Formula  Symmetry  Theory  E_coh (SOC) [eV/atom]
Zn8Ga20Cu12Au15  Pmm2  ML-r2SCAN  3.1
YCu2GeS4  R-3m  ML-r2SCAN  4.3
Nb₄SnAl₂Ge  P312  ML-r2SCAN  5.3
LiMo₁₀N₁₂  P-31m  ML-r2SCAN  5.6